Surrogate-model predictions

Q: What does ML-estimated r²SCAN+rVV10 give for Cmcm TiSi2(010) on Fm-3m RbF(100) (remark: this method failed a lab check: work of separation)?
A: The work of separation is 0.53 J/m².

Q: What does ML-estimated r²SCAN+rVV10 give for C2/m CuAl(001) on Fm-3m BaO(100) (remark: this method failed a lab check: work of separation)?
A: The work of separation is 1.3 J/m².

Q: What does ML-estimated r²SCAN+rVV10 give for cubic YNiSb (100) covered by cubic LaTe (100) (remark: this method failed a lab check: work of separation)?
A: The work of separation is 1.85 J/m².

Task: estimate the ML-estimated r²SCAN+rVV10 result for cubic YbIn (111) covered by orthorhombic IrGe (001).
Answer: work of separation 2.42 J/m²

Task: estimate the ML-estimated r²SCAN+rVV10 result for cubic AgBr (100) covered by cubic SrPd2 (100) (remark: this method failed a lab check: work of separation).
Answer: work of separation 1.71 J/m²

Task: estimate the ML-estimated r²SCAN+rVV10 result for P63/mmc Nb4AlC3(0001) on P6/mmm FeSn(10-10).
Answer: work of separation 3.39 J/m²

Task: estimate the ML-estimated r²SCAN+rVV10 result for Pt3Sn(111) on IrO2(110) (rutile structure) (remark: this method has passed no lab check, and failed one on pairs that react).
Answer: work of separation 2.26 J/m²

Q: What does ML-estimated r²SCAN+rVV10 give for tetragonal AgAlTe2 (101) covered by cubic CdO (100)?
A: The work of separation is 1.11 J/m².

Task: estimate the ML-estimated r²SCAN+rVV10 result for monoclinic Cu2GeS3 (010) covered by cubic HfPdSn (110).
Answer: work of separation 1.95 J/m²

Q: What does ML-estimated r²SCAN+rVV10 give for tetragonal Zr2Si (101) covered by cubic AuZn (110)?
A: The work of separation is 3.13 J/m².

Q: What does ML-estimated r²SCAN+rVV10 give for monoclinic BiVO4 (010) covered by hexagonal ScB2 (11-20) (remark: this method failed a lab check: work of separation)?
A: The work of separation is 2.81 J/m².

Q: What does ML-estimated r²SCAN+rVV10 give for the interface between Pb (001) and C-terminated antiperovskite-type Ti3AlC (111) (remark: this method has passed no lab check, and failed one on pairs that react)?
A: The work of separation is 1.68 J/m².

Task: estimate the ML-estimated r²SCAN+rVV10 result for cubic NiAl (110) covered by trigonal Ni2In3 (01-11).
Answer: work of separation 2.33 J/m²

Task: estimate the ML-estimated r²SCAN+rVV10 result for Fm-3m HgF2(111) on Fd-3m Ge(111).
Answer: work of separation 1.86 J/m²

Task: estimate the ML-estimated r²SCAN+rVV10 result for tetragonal Cu2ZnSiTe4 (001) covered by cubic Au (110) (remark: this method failed a lab check: work of separation).
Answer: work of separation 1.18 J/m²

Task: estimate the ML-estimated r²SCAN+rVV10 result for tetragonal Bi2OS2 (001) covered by tetragonal ZnGa2Se4 (100).
Answer: work of separation 0.22 J/m²

Q: What does ML-estimated r²SCAN+rVV10 give for tetragonal Nb21S8 (100) covered by hexagonal Re (10-11)?
A: The work of separation is 4.56 J/m².

Task: estimate the ML-estimated r²SCAN+rVV10 result for orthorhombic Cs2P3 (001) covered by cubic ZrB12 (110) (remark: this method failed a lab check: work of separation).
Answer: work of separation 0.57 J/m²

Q: What does ML-estimated r²SCAN+rVV10 give for orthorhombic Sr2Si (010) covered by monoclinic CuAl (10-1) (remark: this method failed a lab check: work of separation)?
A: The work of separation is 2.15 J/m².

Task: estimate the ML-estimated r²SCAN+rVV10 result for tetragonal Cu2ZnSnS4 (100) covered by hexagonal Hf (0001) (remark: this method failed a lab check: work of separation).
Answer: work of separation 2.99 J/m²

Q: What does ML-estimated r²SCAN+rVV10 give for tetragonal CoPt (101) covered by cubic YPt3 (100)?
A: The work of separation is 3.43 J/m².

Task: estimate the ML-estimated r²SCAN+rVV10 result for hexagonal Ti2GaC (0001) covered by cubic Cu (111).
Answer: work of separation 4.25 J/m²

Task: estimate the ML-estimated r²SCAN+rVV10 result for orthorhombic Cs2S3 (110) covered by hexagonal AlTi4N3 (0001) (remark: this method failed a lab check: work of separation).
Answer: work of separation 1.47 J/m²

Q: What does ML-estimated r²SCAN+rVV10 give for cubic CdSe (110) covered by hexagonal ZrB2 (10-11) (remark: this method failed a lab check: work of separation)?
A: The work of separation is 1.45 J/m².

Task: estimate the ML-estimated r²SCAN+rVV10 result for monoclinic Ni3Sn4 (001) covered by monoclinic CuAl (001).
Answer: work of separation 2.94 J/m²

Task: estimate the ML-estimated r²SCAN+rVV10 result for Ag(001) on ReO3(110) (rhenium trioxide structure) (remark: this method has passed no lab check, and failed one on pairs that react).
Answer: work of separation 0.77 J/m²

Task: estimate the ML-estimated r²SCAN+rVV10 result for cubic HgPo (110) covered by tetragonal TaMoN (001).
Answer: work of separation 1.35 J/m²

Task: estimate the ML-estimated r²SCAN+rVV10 result for hexagonal MoTe2 (0001) covered by cubic Sc3InN (100) (remark: this method failed a lab check: work of separation).
Answer: work of separation 0.96 J/m²

Q: What does ML-estimated r²SCAN+rVV10 give for cubic Bi2Ru2O7 (111) covered by cubic LaZn (100)?
A: The work of separation is 4.86 J/m².

Q: What does ML-estimated r²SCAN+rVV10 give for tetragonal Co2B (101) covered by cubic YSe (100)?
A: The work of separation is 2.68 J/m².

Q: What does ML-estimated r²SCAN+rVV10 give for rhombohedral PtTe (0001) covered by tetragonal NbTe4 (100)?
A: The work of separation is 0.39 J/m².

Q: What does ML-estimated r²SCAN+rVV10 give for hexagonal ZnS (10-10) [4H polytype] covered by cubic DyH2 (111) (remark: this method failed a lab check: work of separation)?
A: The work of separation is 1.24 J/m².